- PbAc2Sc2S7 (space group Cmc21), (100) surface, from the bulk band edges: ML-DFT-HSE06 valence band maximum below the vacuum level 5.41 eV
- PbCuSeF (101) (space group P4/nmm), from the bulk band edges: ML-DFT-HSE06 valence band maximum below the vacuum level 4.59 eV
- Na(NH3)2NH2 (space group C2221), (501) surface, from the bulk band edges: ML-r2SCAN+rVV10 valence band maximum below the vacuum level 4.21 eV
- Rb₃NaU₃S₈ (10-11) (space group R-3m), from the bulk band edges: ML-DFT-HSE06 valence band maximum below the vacuum level 4.55 eV